crystal	method	energy per unit interface area [J m-2]
NbAl3 on BAs(001)	ML-r2SCAN	1.40
RhSn₂/GaN(10-10)	ML-r2SCAN	1.63
NiAl/Ge(111)	ML-r2SCAN	1.05
PtTe₂/InAlP₂(001)	ML-r2SCAN	0.55
TiNi₃/GaAs(110)	ML-r2SCAN	1.14
NbPd₃/GaP(110)	ML-r2SCAN	0.63
WRh₃/diamond(111)	ML-r2SCAN	3.80
PtZn/Si(111)	ML-r2SCAN	0.16
LaRu₂/InGaAs₂(110)	ML-r2SCAN	-1.40
Y₅Sn₃/CdS(10-10)	ML-r2SCAN	-1.92
YGe/ZnTe(001)	ML-r2SCAN	-0.29
Nb3Au2 on In2AsP(001)	ML-r2SCAN	0.12